compound  space group  theory  remark  result
Zr6Fe2Co(0001)  R-3  ML-r²SCAN  -  surface energy 1.7 J/m²
Pm-3m TbZn(110) on Pnma PbBr2(100)  -  ML-r2SCAN+rVV10 with HSE06 band edges  this method failed a lab check; 4f levels left out  Schottky barrier to the conduction band 0.8 eV